Estimates, from a fitted model

Columns: ML-estimated elastic constant C12 [GPa]; ML-estimated Debye temperature Θ_D [K]; ML-estimated bulk modulus [GPa]
Fe0.68Co0.32: 143 472 170
Ti4Ag0.804Au1.876: 102 296 141
Pt0.25Rh0.75: 208 419 271
Cu2AlCo: 122 449 154
PdCl: 33.7 171 35.2
Sb0.4N1.6: 16.0 238 20.2
AlNbNi: 118 389 180
NaO4WY: 76 410 109
DyCs3I6: 6.6 97.2 10.4
Pb2RbCl5: 13.4 147 18.6
Mo0.14V0.86: 139 391 174
Yb0.01Tm0.99: 31.7 195 44.7
Ho2Ge2Pb3O10: 48.3 294 84
Eu0.98Gd0.02O0.96: 42.6 341 109
RuMg: 100 359 125
GaO: 100 375 95